Output of a DFT surrogate for materials that may not exist (not calculations).

When Sc5Ag6Au [Immm, No. 71] is calculated with ML-r2SCAN meta-GGA, the bulk modulus B is 94 GPa.
When Tm on Ba's site in BaMg2Sb2 [P-3m1] is calculated with ML-DD-RSH-CAM (remark: further charges may be stable; 4f levels left out), the acceptor ionization energy (0/-1) is 1.68 eV.
We ran ML-r2SCAN+rVV10 on GaF3(0001) on a hexagonal MoS2(0001) substrate (remark: this method failed a lab check) and found that its work of separation (WoS) is 0.17 J/m^2.
When the LaTaO4(001)/As2Te3(100) heterojunction is calculated with ML-r2SCAN+rVV10 with HSE06 band edges, the band offset VBM(film) − VBM(substrate) is -2.18 eV.